Machine-learning estimates for materials that may not exist (not calculations)

With ML-HSE, we obtain for Ce2Zr3PoO12(20-21) (space group P3_2) (from the bulk band edges) an ionization potential of 6.95 eV.
With ML-HSE, we obtain for BiPS3(0 0 1) (space group Pnma) (from the bulk band edges) an ionization potential of 6.01 eV.